{"formula": "NTa5C6", "sg": "C2/m", "xc": "ML-r²SCAN", "interband contribution to ε2 at 0.5 eV": 48}
{"formula": "Ir2Ru3W3", "sg": "Pmmm", "xc": "ML-r²SCAN", "interband contribution to ε2 at 0.5 eV": 101}
{"formula": "Y2Zn3NiGe4", "sg": "Amm2", "xc": "ML-r²SCAN", "interband contribution to ε2 at 0.5 eV": 64}
{"formula": "AuAg2PdBa8", "sg": "P2/m", "xc": "ML-r²SCAN", "interband contribution to ε2 at 0.5 eV": 40.9}
{"formula": "Zr2TaPd", "sg": "Pmmm", "xc": "ML-r²SCAN", "interband contribution to ε2 at 0.5 eV": 73}
{"formula": "Co8YBa3", "sg": "R3m", "xc": "ML-r²SCAN", "interband contribution to ε2 at 0.5 eV": 44.4}
{"formula": "HfIr3Al2", "sg": "P4/mmm", "xc": "ML-r²SCAN", "interband contribution to ε2 at 0.5 eV": 19.8}
{"formula": "PtMgTe2", "sg": "Immm", "xc": "ML-r²SCAN", "interband contribution to ε2 at 0.5 eV": 0.431}
{"formula": "Al8MgLa3", "sg": "R3m", "xc": "ML-r²SCAN", "interband contribution to ε2 at 0.5 eV": 102}
{"formula": "In4AuMg", "sg": "Cmcm", "xc": "ML-r²SCAN", "interband contribution to ε2 at 0.5 eV": 136}
{"formula": "Al3Be2NiSc3", "sg": "P-62m", "xc": "ML-r²SCAN", "interband contribution to ε2 at 0.5 eV": 49}
{"formula": "YSnBiSb4", "sg": "Pm", "xc": "ML-r²SCAN+rVV10", "interband contribution to ε2 at 0.5 eV": 58}
{"formula": "Sn2Co2Sc", "sg": "Pmmn", "xc": "ML-r²SCAN", "interband contribution to ε2 at 0.5 eV": 39.3}
{"formula": "SnLa2Sb4", "sg": "P-4m2", "xc": "ML-r²SCAN+rVV10", "interband contribution to ε2 at 0.5 eV": 41.4}
{"formula": "In9Ga3Sr", "sg": "C2/m", "xc": "ML-r²SCAN", "interband contribution to ε2 at 0.5 eV": 195}
{"formula": "Au2CoSb6", "sg": "Immm", "xc": "ML-r²SCAN", "interband contribution to ε2 at 0.5 eV": 38.9}
{"formula": "ZrErB4", "sg": "Immm", "xc": "ML-r²SCAN", "interband contribution to ε2 at 0.5 eV": 9.8}
{"formula": "AlAg8Mg2", "sg": "Imm2", "xc": "ML-r²SCAN", "interband contribution to ε2 at 0.5 eV": 112}
{"formula": "WTaSc2N3", "sg": "P-3m1", "xc": "ML-r²SCAN", "interband contribution to ε2 at 0.5 eV": 48}
{"formula": "Rh3PdHf2", "sg": "P-4m2", "xc": "ML-r²SCAN", "interband contribution to ε2 at 0.5 eV": 43.7}
{"formula": "Zn2Y", "sg": "P6/mmm", "xc": "ML-r²SCAN", "interband contribution to ε2 at 0.5 eV": 37.0}
{"formula": "La6Ag5", "sg": "Immm", "xc": "ML-r²SCAN", "interband contribution to ε2 at 0.5 eV": 78}
{"formula": "BiV3Pd4Sr2", "sg": "P-4m2", "xc": "ML-r²SCAN", "interband contribution to ε2 at 0.5 eV": 60}
{"formula": "InZrHfP", "sg": "P-3", "xc": "ML-r²SCAN", "interband contribution to ε2 at 0.5 eV": 49}